Machine-learning estimates, not calculations

1. hcp Ti, vacancy-assisted Mn on Ti sites (with V_Ti): ML-estimated r2SCAN migration barrier 0.71 eV
2. InGaAs2, Lu interstitial carrying total charge +3, ordered zinc-blende: estimated r2SCAN activation energy for migration 1.39 eV